orthorhombic Al12 B1 Ta6 V3 (Cmcm) by ML-DFT-r2SCAN => Drude plasma frequency 2.4 eV
monoclinic Ag4 Cu5 O10 (C2/m) by ML-DFT-r2SCAN => Drude plasma frequency 1.6 eV
tetragonal Ca28 N23 Sc7 Sr1 (P4/mmm) by ML-DFT-r2SCAN => Drude plasma frequency 1.3 eV
La3MnAl7 (Amm2) by ML-DFT-r2SCAN => Drude plasma frequency 2.0 eV
monoclinic As2 Ge1 Sc6 Se3 (C2/m) by ML-DFT-r2SCAN => Drude plasma frequency 3.9 eV
Sc2V3B2 (Cmmm) by ML-DFT-r2SCAN => Drude plasma frequency 3.0 eV
monoclinic Ba2 Ce3 Si4 (C2/m) by ML-DFT-r2SCAN => Drude plasma frequency 1.1 eV
ZrNb4Cu4Ir3Pd2 (P-3m1) by ML-DFT-r2SCAN => Drude plasma frequency 3.1 eV
orthorhombic Mg2 Pt3 Ti3 (Immm) by ML-DFT-r2SCAN => Drude plasma frequency 3.3 eV
ZrV4B2 (Cmmm) by ML-DFT-r2SCAN => Drude plasma frequency 4.2 eV
tetragonal Bi6 Pt6 Pu3 S1 Se2 (P4/mmm) by ML-r²SCAN+rVV10 => Drude plasma frequency 2.3 eV
orthorhombic Ge1 La3 Te2 (Immm) by ML-r²SCAN+rVV10 => Drude plasma frequency 3.3 eV
tetragonal Ba4 Ga2 Pt1 (I-42m) by ML-DFT-r2SCAN => Drude plasma frequency 1.7 eV
monoclinic La7 Mn2 Rb3 S18 Sc28 (P21/m) by ML-DFT-r2SCAN => plasma energy ħω_p (r2SCAN) 1.4 eV
tetragonal As1 Pd9 Zr2 (P4/mmm) by ML-DFT-r2SCAN => Drude plasma frequency 2.5 eV
orthorhombic Zn5 Zr1 (Cmmm) by ML-DFT-r2SCAN => Drude plasma frequency 5.0 eV
tetragonal Ag4 Pd1 Ti5 (P4/mmm) by ML-DFT-r2SCAN => Drude plasma frequency 4.2 eV
Ta3Ga7Fe5Pd2 (P3m1) by ML-DFT-r2SCAN => Drude plasma frequency 2.1 eV
hexagonal B6 Ta2 V1 (P6/mmm) by ML-DFT-r2SCAN => Drude plasma frequency 6.6 eV
Ti5MoB2 (I4/mcm) by ML-DFT-r2SCAN => Drude plasma frequency 2.5 eV
orthorhombic Al3 Mg4 Sn1 (Pmm2) by ML-DFT-r2SCAN => Drude plasma frequency 6.2 eV
orthorhombic Co1 Rh2 Zn8 (Immm) by ML-DFT-r2SCAN => Drude plasma frequency 3.6 eV
trigonal C1 N2 Pb3 V6 (P-3m1) by ML-r²SCAN+rVV10, from the Fermi surface => average unscreened plasma frequency 3.3 eV
trigonal C4 Cr6 Si1 Ta1 Ti19 (P-3m1) by ML-DFT-r2SCAN => Drude plasma frequency 1.6 eV